## ML MoSSe (S side down)/RuAl (110) interface
ML-r²SCAN+rVV10 with HSE06 band edges results
remark: this method failed a lab check
n-type Schottky barrier height: 0.67 eV

## ML WS₂/TiN (110) interface
ML-r²SCAN+rVV10 with HSE06 band edges results
remark: this method failed a lab check
n-type Schottky barrier height: 0.32 eV

## ML TiS₃/HfN (100) interface
ML-r²SCAN+rVV10 with HSE06 band edges results
remark: this method failed a lab check
n-type Schottky barrier height: 0.07 eV

## ML WSSe (S side down)/HfN (100) interface
ML-r²SCAN+rVV10 with HSE06 band edges results
remark: this method failed a lab check
n-type Schottky barrier height: 0.37 eV